{"compound": "botallackite (Cu2(OH)3Cl)", "method": "ML-r2SCAN+rVV10 and HSE06", "static relative permittivity": 7}
{"compound": "Ca5InAl5 intermetallic", "space_group": "I4/mmm", "method": "ML-r²SCAN", "estimated energy band gap [eV]": 0.0}
{"compound": "Nb3Zn8Cu2 intermetallic", "space_group": "R-3m", "system": "(10-17) face", "method": "ML-r²SCAN", "surface energy [J/m^2]": 1.9}
{"compound": "mercury cadmium selenide (HgCd2Se3)", "space_group": "Cc", "system": "Se-on-Hg antisite defect", "method": "ML-HSE06", "remark": "further charges may be stable", "(0/+1) defect level above the top of the valence band [eV]": 0.4}